Calculated results with some random noise added

formula	symmetry	system	method	remark	result
HfSiO4	I41/amd	substitutional Ti on the Hf site directly beside a single H interstitial	approximate HSE06	-	location of ε(-2/-3) above the valence band edge 6.42 eV
m-ZrO2	-	Si_Zr substitution beside a Sc_Zr substitution	approximate HSE06	some electrons of Sc_Zr–Si_Zr(-2) may be the host's own	-1/-2 thermodynamic level (from VBM) 4.52 eV
sapphire (Al2O3)	-	La at a site normally held by Al paired with one Mg atom in place of a host Al atom at nearest-neighbour distance	approximate HSE06	the host may rearrange around La_Al–Mg_Al(+1)	thermodynamic charge transition level (+2/+1) from the valence band -0.71 eV
zinc-blende GaP	-	nearest-neighbour pair of O on the P sublattice and one O atom in place of a host P atom	approximate HSE06	the host may rearrange around O_P–O_P(0)	0/-2 level relative to the VBM 2.21 eV
beta-Si3N4	P63/m	1NN complex of the Al_Si substitutional defect with one C atom in place of a host Si atom	approximate HSE06	the host may rearrange around Al_Si–C_Si(+1)	+1/0 level, VBM-referenced -0.23 eV
monoclinic HfO2	-	niobium in place of one hafnium atom next to zirconium at a hafnium site	approximate HSE06	-	transition level above valence band (+1/0) 2.84 eV
rhombohedral LaAlO3	-	calcium at a lanthanum site next to calcium on the lanthanum site	approximate HSE06	-	transition level above valence band (-1/-2) 0.41 eV
hexagonal La2O3	P-3m1	first-neighbour pair formed by Ge substituting for La and a single Zr atom replacing La	approximate HSE06	Ge_La–Zr_La(0) has rearranged away from the named sites; the host may rearrange around Ge_La–Zr_La(0)	transition level above valence band (+2/0) 3.33 eV